Machine-learning estimates, not calculations

With ML-predicted HSE06 hybrid DFT, we obtain for a Ba_B-Be_B pair in cubic BAs (space group F4̄3m) a pairing energy (energy released on pairing) for neutral defects of 1.28 eV.
With ML-predicted r2SCAN meta-GGA, we obtain for In hopping between interstitial positions in tetragonal ZrO₂ (q=+1) a migration barrier of 1.45 eV.
With estimated HSE06 hybrid DFT, we obtain for a C_B-Si_B pair in h-BN (space group P6₃/mmc) a pairing energy (energy released on pairing) for neutral defects of 0.94 eV.
Calculations on a Cd_Si-Siᵢ pair in alpha-quartz SiO₂ (space group P3₂21) with ML-HSE06 hybrid DFT (remark: shallow levels aren't counted) yield a charge-state transition level (+1/0) referenced to the VBM of 3.29 eV.
With ML-predicted HSE06 hybrid DFT, we obtain for an Ag_Ga-Al_Ga pair in GaN a pairing energy (energy released on pairing) for E_F at midgap of 0.07 eV.
With ML-r2SCAN meta-GGA, we obtain for As hopping between interstitial positions in Si (q=0) a migration barrier of 0.48 eV.
With ML-predicted HSE06 hybrid DFT, we obtain for a Mg_Hf-P_O pair in HfSiO₄ (space group I4₁/amd) (remark: shallow levels aren't counted) a charge-state transition level (+3/+1) referenced to the VBM of 2.1 eV.
With ML-predicted r2SCAN meta-GGA, we obtain for Co hopping between interstitial positions in rhombohedral TaLiO₃ (q=+3) a migration barrier of 2.46 eV.
With ML-estimated HSE06 hybrid DFT, we obtain for a N_O-Ti_Zn pair in ZnO a pairing energy (energy released on pairing) for neutral defects of 2.59 eV.
Calculations on the C–vacancy pair moving on the Ga sublattice in GaP (q=-2) with ML-estimated HSE06 hybrid DFT yield a migration barrier of 2.94 eV.
With estimated HSE06 hybrid DFT, we obtain for a K_Ga-Zn_Ga pair in monoclinic Ga₂O₃ a pairing energy (energy released on pairing) for (K_Ga–Zn_Ga)⁻² formed from K_Ga⁻¹ + Zn_Ga⁻¹ of 0.04 eV.
With estimated HSE06 hybrid DFT, we obtain for a Fe_Ga-Se_As pair in GaAs (remark: shallow levels aren't counted) a charge-state transition level (+1/0) under the CBM of 1.29 eV.
With estimated r2SCAN meta-GGA, we obtain for Br migration by the interstitial mechanism in ZnS (space group F-43m) (zinc-blende, charge +3) a migration barrier of 1.13 eV.
With ML-HSE06 hybrid DFT, we obtain for an In_C-Nᵢ pair in 4H-SiC (space group P6₃mc) (remark: shallow levels aren't counted) a charge-state transition level (0/-1) referenced to the VBM of 2.29 eV.
Calculations on vanadium hopping between interstitial positions in bulk 2H-MoS₂ (q=0) with surrogate r2SCAN meta-GGA yield a migration barrier of 1.34 eV.
Calculations on Ru hopping between interstitial positions in θ-Al₂O₃ (q=+4) with estimated r2SCAN meta-GGA yield a migration barrier of 1.86 eV.
Calculations on a Si_O-Zr_Hf pair in monoclinic HfO₂ with estimated HSE06 hybrid DFT yield a pairing energy (energy released on pairing) for (Si_O–Zr_Hf)⁺⁶ formed from Si_O⁺⁶ + Zr_Hf⁰ of 0.1 eV.
Calculations on an Al_Si-Sn_Si pair in beta-Si₃N₄ with estimated HSE06 hybrid DFT (remark: shallow levels aren't counted) yield a charge-state transition level (0/-1) under the CBM of 5.1 eV.
Calculations on the Zr–vacancy pair moving on the C sublattice in rock-salt TiC with ML-estimated r2SCAN meta-GGA yield a migration barrier of 4.97 eV.
With ML-HSE06 hybrid DFT, we obtain for a Sc_Zr-W_Hf pair in ordered Hf₀.₅Zr₀.₅O₂ (space group Pc) (alloy in an ordered configuration) a pairing energy (energy released on pairing) for (Sc_Zr–W_Hf)⁺¹ formed from Sc_Zr⁻¹ + W_Hf⁺² of 0.48 eV.
Calculations on a Sn_La-Y_La pair in hexagonal La₂O₃ (space group P3̄m1) with ML-HSE06 hybrid DFT (remark: shallow levels aren't counted) yield a charge-state transition level (+1/-1) referenced to the VBM of 3.63 eV.
Calculations on a Cd_Al-Coᵢ pair in AlN with ML-estimated HSE06 hybrid DFT yield a pairing energy (energy released on pairing) for (Cd_Al–Coᵢ)⁻¹ formed from Cd_Al⁻¹ + Coᵢ⁰ of 0.4 eV.
With estimated HSE06 hybrid DFT, we obtain for a Ca_Sr-La_Ti pair in tetragonal TiSrO₃ (space group I4/mcm) a pairing energy (energy released on pairing) for E_F at the CBM of -0.04 eV.
With ML-predicted r2SCAN meta-GGA, we obtain for Ar migration by the interstitial mechanism in Y2O3 (space group Ia-3) (bixbyite, charge -2) a migration barrier of 1.59 eV.